Surrogate-model predictions

With ML-r2SCAN, we obtain for the AlN(0001)/NbZn$_{3}$ interface an interface energy of 2.0 J m-2.

With ML-r2SCAN, we obtain for the Ge(111)/Mg$_{3}$La interface an interface energy of -0.8 J m-2.

With ML-r2SCAN, we obtain for the GaP(110)/Y$_{3}$Ge$_{5}$ interface an interface energy of -0.1 J m-2.

Calculations on the Ge(001)/HfRh interface with ML-r2SCAN yield an interface energy of 0.5 J m-2.

Calculations on the Ge(001)/TaSi$_{2}$ interface with ML-r2SCAN yield an interface energy of 1.6 J m-2.

With ML-r2SCAN, we obtain for the AlAs(110)/TaNi$_{2}$ interface an interface energy of 1.1 J m-2.

Calculations on YNi3 on ZnS(110) with ML-r2SCAN yield an interface energy of -0.7 J m-2.

Calculations on the AlSb(001)/YSn$_{3}$ interface with ML-r2SCAN yield an interface energy of 0.0 J m-2.

With ML-r2SCAN, we obtain for Re on Ga2AsSb(110) an interface energy of 1.4 J m-2.

With ML-r2SCAN, we obtain for the Ga$_{2}$AsSb(001)/NbB interface an interface energy of 1.6 J m-2.

With ML-r2SCAN, we obtain for the GaAs(110)/Ta$_{5}$Si$_{3}$ interface an interface energy of 1.5 J m-2.

With ML-r2SCAN, we obtain for Ru2Si on InAlP2(001) an interface energy of 0.7 J m-2.

Calculations on the CdTe(110)/NiSi interface with ML-r2SCAN yield an interface energy of 1.3 J m-2.

Calculations on the CdS(0001)/YGe interface with ML-r2SCAN yield an interface energy of -1.8 J m-2.

Calculations on the AlN(10$\bar{1}$0)/Rh$_{2}$Sb interface with ML-r2SCAN yield an interface energy of 2.3 J m-2.

Calculations on the GaP(001)/YGa$_{2}$ interface with ML-r2SCAN yield an interface energy of 0.3 J m-2.

Calculations on TiCr2 on β-Ga2O3(100) with ML-r2SCAN yield an interface energy of -2.1 J m-2.

Calculations on the GaN(000$\bar{1}$)/Pt$_{2}$Si interface with ML-r2SCAN yield an interface energy of 1.4 J m-2.

With ML-r2SCAN, we obtain for the Ge(001)/YNi interface an interface energy of -1.2 J m-2.

Calculations on CoAl on CdZnTe2(001) with ML-r2SCAN yield an interface energy of 1.3 J m-2.

Calculations on the InAlP$_{2}$(001)/HfPd$_{3}$ interface with ML-r2SCAN yield an interface energy of 1.0 J m-2.

Calculations on Rh on InAlP2(110) with ML-r2SCAN yield an interface energy of -1.3 J m-2.

With ML-r2SCAN, we obtain for the AlN(0001)/Nb$_{3}$Sn interface an interface energy of 2.2 J m-2.

With ML-r2SCAN, we obtain for the InP(001)/Mo$_{8}$P$_{5}$ interface an interface energy of 1.0 J m-2.